Surrogate-model predictions

## GeO2, interstitially diffusing Ga carrying total charge -1, α-quartz
ML-predicted r2SCAN results
migration barrier: 1.25 eV

## SiC (F-43m), vanadium migration by the interstitial mechanism, 3C, charge 0
ML-estimated r²SCAN results
migration barrier: 2.48 eV

## ZrO2 (P21/c), B interstitial, q = -1, monoclinic
ML-estimated r2SCAN results
activation energy for migration: 1.67 eV

## CdTe (F-43m), interstitially diffusing Au in charge state +1, zinc-blende
estimated HSE06 results
hopping barrier for long-range diffusion: 0.41 eV

## garnet Y3Al5O12, mobile interstitial S in the +2 charge state
ML-predicted r2SCAN results
migration barrier: 1.23 eV

## ZnSe, Nb interstitial in the +3 charge state, zinc-blende
estimated r2SCAN results
activation energy for migration: 1.25 eV

## AlN (P63mc), Hf migration by the interstitial mechanism, wurtzite, charge +1
ML-estimated HSE06 results
migration barrier: 1.68 eV

## MgO (Fm-3m), selenium hopping via vacancies, rock-salt, on O's site, paired with a vacancy of O, charge -2
estimated r2SCAN results
activation energy for migration: 5.15 eV